# Values estimated by a neural network for known or invented materials (not calculations)

Sn$_{7}$Mg$_{16}$Ge$_{8}$SiP$_{32}$ in I$\bar{4}$, No. 82
functional: ML-r2SCAN and r2SCAN+rVV10
refraction index: 2.9

CuPO$_{4}$ in C2/c, No. 15
functional: ML-r2SCAN meta-GGA
C66: 29 GPa

Fe$_{3}$Ti$_{4}$Na$_{3}$Si$_{2}$O$_{18}$ in P2$_{1}$, No. 4, temp. 300 K
functional: ML-r2SCAN+U
percentage contribution of four-phonon processes to the scattering of heat-carrying phonons: 15

Mg$_{2}$Cu$_{3}$Zr$_{2}$ in Cmmm, No. 65
functional: ML-r2SCAN meta-GGA
longitudinal sound velocity v$_{L}$: 4.9 km s⁻¹

Nb3SiPoI9 in P3
functional: ML-r2SCAN+rVV10
bulk modulus (K): 16 GPa

Pt4Pd in I4/m
functional: ML-r2SCAN+rVV10
Young's modulus: 167 GPa

InAu$_{6}$Sc in C2/m, No. 12
functional: ML-r2SCAN meta-GGA
mean imaginary part of the interband dielectric function from 800 to 2500 nm: 50

MnSc2O4 in Pmma
functional: ML-r2SCAN+U
c$_{v}$ at 298 K: 0.65 kJ/(kg K)